Values estimated by a neural network for known or invented materials (not simulated directly).

According to ML-r2SCAN with HSE06 band edges, the VNi$_{2}$Ga/diamond (111) contact (remark: this method failed a lab check) has a φ$_{Bn}$ of 4.08 eV. According to ML-r2SCAN+U, AlBaCo$_{4}$O$_{7}$ in Cc, monoclinic has an effective mass (holes) of 8.3 m_0.